Estimated by a model fitted to DFT

Task: estimate the ML-predicted HSE06 result for mobile interstitial Cu with charge +2 in 4H-SiC.
Answer: activation energy for migration 1.8 eV